Estimated by a model fitted to DFT

1. Pm-3n Nb3Pt(110) on P2/c Lu2WO6(101): ML-estimated r²SCAN+rVV10 (remark: this method failed a lab check: work of separation) interfacial work of separation 2.78 J/m2
2. B1 KF(100)/cubic AgBr(100) interface: ML-estimated r²SCAN+rVV10 interfacial work of separation 0.33 J/m2
3. Fm-3m Ag(111) on Fd-3m Si(100): ML-estimated r²SCAN+rVV10 (remark: this method failed a lab check: work of separation) interfacial work of separation 2.04 J/m2
4. cubic PtAl(111)/cubic AcH₂(111) interface: ML-estimated r²SCAN+rVV10 interfacial work of separation 2.9 J/m2
5. trigonal TiS₂(0001)/trigonal AgScSe₂(101̄0) interface: ML-estimated r²SCAN+rVV10 interfacial work of separation 0.26 J/m2
6. tetragonal MoSi₂(001)/cubic YH₂(111) interface: ML-estimated r²SCAN+rVV10 interfacial work of separation 2.49 J/m2
7. tetragonal BaCu₂O₂(100)/monoclinic ScAl₃N₄(010) [wurtzite (11-20)] interface: ML-estimated r²SCAN+rVV10 interfacial work of separation 2.05 J/m2
8. half-Heusler YNiSb(110)/orthorhombic RbO(011) interface: ML-estimated r²SCAN+rVV10 interfacial work of separation 0.71 J/m2